Estimated by a model fitted to DFT

film of fcc aluminum(100) on orthorhombic niobium monoboride (001) by estimated r²SCAN+rVV10 -> work of separation 3.68 J m⁻²
film of fcc silver(111) on α-MoGe2(101) by estimated r²SCAN+rVV10 -> work of separation 2.01 J m⁻²
film of tetragonal trinickel phosphide (110) on cubic LuNiSb(100) by estimated r²SCAN+rVV10 (remark: this method failed a lab check: work of separation) -> work of separation 2.47 J m⁻²
film of monoclinic lutetium tantalate (010) on β-BaO2H2(001) by estimated r²SCAN+rVV10 -> work of separation 0.92 J m⁻²
film of cubic iron(111) on hexagonal Ta2AlC(0001) by estimated r²SCAN+rVV10 -> work of separation 4.59 J m⁻²
P63/mmc Ru(0001) on Pmc21 InGaN2(110) [wurtzite (10-10)] by estimated r²SCAN+rVV10 (remark: this method failed a lab check: work of separation) -> work of separation 2.42 J m⁻²
niobium(110)/monazite-structured lanthanum phosphate (010) interface by estimated r²SCAN+rVV10 (remark: this method failed a lab check: a work of adhesion's change between two substrates) -> work of separation 0.93 J m⁻²
film of orthorhombic cobalt monoboride (210) on tetragonal strontium orthotitanate (001) by estimated r²SCAN+rVV10 (remark: this method failed a lab check: work of separation) -> work of separation 1.46 J m⁻²
film of fluorite-type nickel disilicide (111) on cubic calcium oxide (100) by estimated r²SCAN+rVV10 (remark: this method failed a lab check: work of separation) -> work of separation 1.08 J m⁻²
film of tetragonal tin(100) on cubic ScPt(110) by estimated r²SCAN+rVV10 -> work of separation 1.8 J m⁻²
Sb(0001) on LaInO3(100) (orthorhombic perovskite structure) by estimated r²SCAN+rVV10 (remark: this method failed a lab check: a work of adhesion's change between two substrates) -> work of separation 0.53 J m⁻²
film of L10 platinum manganese (101) on cubic SrTl(100) by estimated r²SCAN+rVV10 -> work of separation 2.09 J m⁻²
film of α-Ga(100) on trigonal titanium disulfide (0001) by estimated r²SCAN+rVV10 (remark: this method failed a lab check: work of separation) -> work of separation 0.71 J m⁻²
film of cubic rubidium selenide (110) on cubic sodium chloride (110) by estimated r²SCAN+rVV10 -> work of separation 0.55 J m⁻²
film of cubic calcium(100) on trigonal MgO2H2(0001) by estimated r²SCAN+rVV10 (remark: this method failed a lab check: work of separation) -> work of separation 0.41 J m⁻²
film of cubic strontium titanate (110) on cubic potassium hexachloropalladate(IV) (110) by estimated r²SCAN+rVV10 -> work of separation 0.43 J m⁻²